Rough figures, taken from calculations and perturbed at random

Calculations on Sc on Hf's site next to W on Hf's site in monoclinic HfO2 (P21/c) with approximate HSE06 yield a neutral complex dissociation energy of 3.57 eV.